Estimates, from a fitted model

Columns: ML-estimated band gap [eV]; ML-estimated shear modulus μ [gigapascals]; ML-estimated elastic modulus [GPa]
strontium aluminum iron oxide Sr8Al10Fe12O41, 2.38, 62, 160
Na4Ge2Se5, 2.44, 14, 35.0
P0.9Si0.1, 1.54, 24, 61
CsI9W3, 1.49, 7.0, 18.3
K3PrAs2S8, 2.27, 10, 24.8
Na0.83Fe1.462B0.258Se2, 0.97, 15, 38.3
Eu3Nb2O18As4, 2.90, 43, 113
BaTa2O6 (barium metatantalate), 3.65, 77, 190